# Predictions of a model fitted to DFT for known or invented materials (not calculations)

With ML-r2SCAN meta-GGA, we obtain for a (001) slab of tetragonal Cs3Sr2H7 (cesium strontium hydride) in I4/mmm, No. 139 (from the bulk band edges) an ionization potential of 3.64 eV.
Calculations on a (201) slab of orthorhombic BaMg2F6 (barium magnesium fluoride) in Pnma, No. 62 with ML-r2SCAN meta-GGA yield an ionization potential of 8.10 eV.
With ML-r2SCAN+rVV10, we obtain for monoclinic Sn2Te2Pt7S20 in P2_1, No. 4 a predicted band gap of 0.44 eV.
With an ML model of a dielectric-dependent hybrid with spin–orbit coupling, we obtain for the LaAlxSc1−xO3 (x = 0.25)/BiGaO3 interface on a (001) SrHf0.5Ti0.5O3 substrate (remark: this method failed a lab check) an electron barrier from the first layer into the second of -2.26 eV.
With ML-HSE06 with spin–orbit coupling, we obtain for the gallium arsenide/In0.75Al0.25As0.75P0.25 interface on a (110) InP substrate (remark: this method failed a lab check) a hole barrier from the first layer into the second of 0.30 eV.
Calculations on Nb(110) on K-ended KMgF3(001) (cubic perovskite structure) with ML-r2SCAN+rVV10 (remark: this method failed a lab check) yield a work of separation of 0.32 J/m².
Calculations on rhombohedral CF2 in R-3, No. 148 with ML-HSE06 hybrid DFT yield an electronic permittivity of 1.96.
With ML-r2SCAN meta-GGA, we obtain for a (100) slab of monoclinic CoLa2GeN in P2_1/m, No. 11 an adsorption energy of H by r2SCAN of -0.73 eV.
Calculations on a (111) slab of double perovskite WNiBa2O6 (from the bulk band edges) with ML-HSE06 hybrid DFT yield an ionization potential of 5.38 eV.
With ML-r2SCAN+rVV10 with HSE06 band edges, we obtain for P6_3/mmc gallium(II) sulfide (0001) covered by P6_3/mmc carbon(0001) (remark: this method failed a lab check) an electron barrier of 0.67 eV.
With ML-r2SCAN meta-GGA, we obtain for a (11-1) slab of monoclinic CaHf2SnO6 (calcium hafnium tin oxide) in P2/m, No. 10 an ionization potential of 5.16 eV.
Calculations on the (121) surface of La2MgSc2 in Immm with ML-r2SCAN meta-GGA yield a surface energy of 0.89 J/m².
With ML-r2SCAN with HSE06 band edges, we obtain for HfSi on AlGaN2(000-1) (remark: this method failed a lab check) an electron barrier of 1.51 eV.
With ML-r2SCAN meta-GGA, we obtain for the aluminum arsenide (110)–diplatinum silicide interface an interface energy of 0.67 J/m².
With ML-r2SCAN with HSE06 band edges, we obtain for the diamond(001)–Zr2Ag interface (remark: this method failed a lab check) an electron barrier of 4.00 eV.
With ML-r2SCAN meta-GGA, we obtain for Zr-doped Ta at 550 K a free energy of segregation to grain boundaries of -0.54 eV.
With ML-HSE06 hybrid DFT, we obtain for Ta replacing Hf in monoclinic HfO2 (hafnium oxide) in P2_1/c, No. 14 (remark: further charges may be stable) a transition level above valence band (+1/0) of 4.50 eV.
With ML-r2SCAN+U, we obtain for tetragonal LiAsO2 in I4_1/amd, No. 141 (remark: without LO-TO splitting) a top optical phonon of 724 cm⁻¹.
With ML-HSE06 hybrid DFT, we obtain for the (101) surface of CaSrSi in Pnma (from the bulk band edges) an ionization potential of 2.97 eV.
Calculations on the germanium/Si1−xGex (x = 0.28125) interface on a (001) AlAs substrate with ML-HSE06 with spin–orbit coupling (remark: this method failed a lab check) yield an electron barrier from the first layer into the second of -0.46 eV.
Calculations on the R-3m RbSmSe2(10-11)/Pnma ZrPtGe(001) interface with ML-r2SCAN+rVV10 (remark: this method failed a lab check) yield a work of separation of 1.10 J/m².
Calculations on monoclinic Sr5SeS4 in C2/m, No. 12 with ML-r2SCAN+rVV10 (remark: without LO-TO splitting) yield a top optical phonon of 244 cm⁻¹.
With ML-r2SCAN+rVV10, we obtain for a dilute N solute on Ge's site in Ge in P63/mmc a heat of solution from its element of 2.25 eV.
With ML-r2SCAN+U, we obtain for triclinic MoNi7CrAl2O14 in P-1, No. 2 a hole mass of 5.9 m_e.
Calculations on an a-Sr0.9Zr0.1O1.75N0.44/silicon gate stack with ML-r2SCAN with hybrid band edges (remark: a learned potential made the glass; this method failed a lab check) yield an electron barrier of 0.85 eV.
Calculations on a tantalum(110)/gallium nitride (11−20) stack with ML-r2SCAN+rVV10 with HSE06 band edges yield an electron barrier of 0.89 eV.
Calculations on iron-cobalt-niobium-boron glass (29 at.% Fe, 22 at.% Co, 9 at.% Nb and 40 at.% B) with ML-r2SCAN meta-GGA (remark: a learned potential made the glass) yield a formation energy of -0.10 eV/atom.
Calculations on hexagonal intermetallic SrAg5 in P6/mmm, No. 191 with ML-r2SCAN meta-GGA (remark: without LO-TO splitting) yield a top optical phonon of 177 cm⁻¹.
Calculations on amorphous Al78Y22 oxynitride with 28% N with ML-r2SCAN meta-GGA (remark: a learned potential made the glass) yield a predicted gap with tail states of 3.16 eV.
Calculations on a (311) slab of cubic intermetallic CoCuGa2 in Fm-3m, No. 225 with ML-r2SCAN meta-GGA yield a surface energy of 1.12 J/m².
With ML-r2SCAN meta-GGA, we obtain for orthorhombic V8Ti5Si11GeAs8 in Pmma, No. 51 a predicted band gap of 0.00 eV.
Calculations on monoclinic Zn2NiIrO6 (zinc nickel iridium oxide) in P2_1/c, No. 14 with ML-r2SCAN+U yield a hole mass of 3.3 m_e.